ML-r2SCAN gives Ag2 Hg1 S3 Se1 Si1 (space group Pc) (temperature: 300) an average LTC at 300 K excluding isotope scattering, from r2SCAN Boltzmann transport calculations of 0.294 W m⁻¹ K⁻¹. ML-r²SCAN+U gives YMnS3 (space group Cm) (at 300 K) a κL (isotopically pure) of 2.12 W m⁻¹ K⁻¹. ML-r²SCAN+rVV10 predicts that As4 Au9 La3 P8 Zr6 (space group I-43d) (at T = 300 K) has a κL (isotopically pure) of 1.49 W m⁻¹ K⁻¹. ML-r2SCAN predicts that Cu2 Si1 Te3 (space group Pnnm) (temperature: 300) has an average LTC at 300 K excluding isotope scattering, from r2SCAN Boltzmann transport calculations of 1.89 W m⁻¹ K⁻¹. ML-r2SCAN predicts that Cu1 In1 Nb1 O5 (space group Pnma) (at T = 300 K) has a κL (isotopically pure) of 3.9 W m⁻¹ K⁻¹. ML-r²SCAN+rVV10 gives As1 Be1 F3 Si1 (space group I-4) (at T = 300 K) a κL (isotopically pure) of 4.0 W m⁻¹ K⁻¹. ML-r2SCAN predicts that ZnNiO2 (space group R-3m) (at 300 K) has a κL (isotopically pure) of 11.5 W m⁻¹ K⁻¹. ML-r²SCAN+U gives As2 Cr1 F2 O8 Pb1 (space group P-1) (at T = 300 K) a κL (isotopically pure) of 1.71 W m⁻¹ K⁻¹. ML-r2SCAN gives C22H28N2O6 (space group P-1) an average LTC at 300 K excluding isotope scattering, from r2SCAN Boltzmann transport calculations of 1.61 W m⁻¹ K⁻¹. ML-r2SCAN gives Hf2TaTi3Fe3Co3As6 (space group Pm) an average LTC at 300 K excluding isotope scattering, from r2SCAN Boltzmann transport calculations of 8.6 W m⁻¹ K⁻¹. ML-r²SCAN+rVV10 predicts that Au1 Bi1 Te2 (space group Pnma) has an average LTC at 300 K excluding isotope scattering, from r2SCAN Boltzmann transport calculations of 0.67 W m⁻¹ K⁻¹. ML-r2SCAN gives O6 Sn1 Y2 Zr1 (space group C2) (temperature: 300) an average LTC at 300 K excluding isotope scattering, from r2SCAN Boltzmann transport calculations of 3.7 W m⁻¹ K⁻¹.